ML-HSE06 on a learned potential's paths predicts that O diffusion via vacancies in orthorhombic Ca₂Cu₃O₅ in Cmmm (ion charge: -2, path: the easiest) has a migration energy barrier of 0.9 eV.

ML-r2SCAN+rVV10 on a learned potential's paths predicts that Te migration by the interstitial mechanism in Cs2Te2 in Pbam (path: the easiest) has a migration energy barrier of 0.4 eV.

ML-r2SCAN+U on a learned potential's paths gives Mg diffusion via vacancies in orthorhombic MgO₅V₂ in Cmcm (ion charge: 2, path: the easiest) a migration energy barrier of 1.0 eV.

ML-HSE06 on a learned potential's paths gives O migration by the vacancy mechanism in GeMoSO6 in C2/c (charge: -2, path: the easiest) a migration energy barrier of 0.9 eV.

ML-r2SCAN on a learned potential's paths gives Ba migration by the vacancy mechanism in BaGeO3 in P21/c (charge: 3, path: the easiest) a migration energy barrier of 1.2 eV.

ML-r2SCAN on a learned potential's paths gives O diffusion via vacancies in tetragonal inverse spinel GeO₄Zn₂ (ion charge: -2, path: the easiest) a migration energy barrier of 1.1 eV.

ML-r2SCAN on a learned potential's paths gives O diffusion via vacancies in monoclinic O₅PtSn₃ in P2/c (path: the easiest) a migration energy barrier of 1.0 eV.

ML-HSE06 on a learned potential's paths gives Mg diffusion via vacancies in orthorhombic MgO₃Zr in Amm2 (ion charge: 2, path: the easiest) a migration energy barrier of 1.7 eV.

ML-r2SCAN on a learned potential's paths gives O diffusion via vacancies in rhombohedral Mo₄O₁₁ in R3̄m (path: the easiest) a migration energy barrier of 1.0 eV.

ML-r2SCAN on a learned potential's paths gives Ba migration by the vacancy mechanism in BaCuO2 in P4/mmm (charge: 2, path: the easiest) a migration energy barrier of 2.1 eV.

ML-r2SCAN on a learned potential's paths predicts that Re diffusion via vacancies in hexagonal Ge₃Re₇ in P6₃mc (path: the easiest) has a migration energy barrier of 2.4 eV.

ML-r2SCAN on a learned potential's paths gives Ti diffusion via vacancies in cubic SiTi₃ in Pm3̄n (path: the easiest) a migration energy barrier of 0.4 eV.